Estimates, from a fitted model

ML-estimated formation enthalpy per atom [eV/atom]
CoS0.798Se0.532, -0.48
HClO4, -0.26
CsPb2IF10, -2.12
Ag3Be2Br7, -0.87
RbAsO3, -1.78
Rb2ZrBr6, -1.91
Sr7TiN6, -1.01
Y5Sn4 (#62), -0.83
CrIr6Pb4O22, -1.02
Ca0.91Sr0.09F2, -4.24
TaCo2Sn, -0.24
K3YH6, -0.41
In3Fe5Au, 0.01
Cu2Te3S8, -0.08
K2Rb2ZrWBr12, -1.56
scandium tellurate (Sc2TeO6), -2.78
I4/mmm Ti2Ag, -0.03
MgO2, -2.08
Ba2Y2Te5, -1.81
GdO, -3.13
Tl3PS3, -0.39
thallium phosphide (TlP) (#194), 0.00
Zr0.051Ti0.969S2, -1.46
BrO2, 0.04